Formula & Space group & Functional & Interband ε2 (5 eV) \\
\hline
AlPdCaBa & R3m, no. 160 & ML-r2SCAN+rVV10 & 2.84 \\
InPd6Au8 & R-3m & ML-r2SCAN+rVV10 & 5.17 \\
Bi8Ag6Zn4NbSr4 & P-4m2, no. 115 & ML-DFT (r2SCAN) & 6.38 \\
Sc2AsSe & P63/mmc, no. 194 & ML-DFT (r2SCAN) & 8.6 \\
Ga3NiLa & I-4m2, no. 119 & ML-DFT (r2SCAN) & 10.6 \\
HfBPd & P4/nmm, no. 129 & ML-DFT (r2SCAN) & 9.6 \\
Li7Ni6N4 & Cmcm & ML-DFT (r2SCAN) & 3.60 \\
LaCoAuSi2 & I-4m2 & ML-DFT (r2SCAN) & 9.4 \\
Ta3BaS7 & P-6, no. 174 & ML-DFT (r2SCAN) & 7.06 \\
TiTeP & P-62m, no. 189 & ML-DFT (r2SCAN) & 9.4 \\
Sb4PdGa5 & P4/mmm, no. 123 & ML-DFT (r2SCAN) & 6.01 \\
Ga2NiRhLa & P4/nmm, no. 129 & ML-DFT (r2SCAN) & 6.84 \\
Hf8Ni9Sn3Rh12 & Pmm2 & ML-DFT (r2SCAN) & 12.1 \\
Sn2Ir3Ba & P6/mmm, no. 191 & ML-DFT (r2SCAN) & 6.81 \\
IrHfBa & P4/nmm, no. 129 & ML-DFT (r2SCAN) & 7.53 \\
Ca2Sc2AlZn18Sn & P-6m2 & ML-DFT (r2SCAN) & 4.90 \\
ZnVEu2As2O2 & P-4m2, no. 115 & ML-DFT (r2SCAN) & 7.87 \\
AlHf3C2 & P63/mmc, no. 194 & ML-DFT (r2SCAN) & 8.30 \\
Ba2SrZn6 & P6/mmm & ML-DFT (r2SCAN) & 3.74 \\
CdCu2Ba2 & Cmmm, no. 65 & ML-DFT (r2SCAN) & 3.01 \\
Pt6NiLa2B & R-3m, no. 166 & ML-DFT (r2SCAN) & 7.78 \\
Al5Mg4Ba & P4/mmm, no. 123 & ML-DFT (r2SCAN) & 2.08 \\
Mg2CPb & R3m, no. 160 & ML-r2SCAN+rVV10 & 6.13 \\
Ti4GaSbO2 & Imm2 & ML-DFT (r2SCAN) & 8.5 \\
Hf2Ag & Pnma & ML-DFT (r2SCAN) & 6.77 \\
ZrY4P5 & I4/mmm, no. 139 & ML-DFT (r2SCAN) & 9.2 \\
Mg2Te & Fmm2, no. 42 & ML-DFT (r2SCAN) & 4.44 \\
NiZr2P & Amm2, no. 38 & ML-DFT (r2SCAN) & 10.4 \\
LaZr2Pd6 & Fd-3m & ML-DFT (r2SCAN) & 9.2 \\
Sn6Pd5Ag & C2/m, no. 12 & ML-DFT (r2SCAN) & 6.89 \\
Y4SnNNb & Cmcm, no. 63 & ML-DFT (r2SCAN) & 7.18 \\
ScIr4Zn3 & I4/mmm & ML-DFT (r2SCAN) & 9.1 \\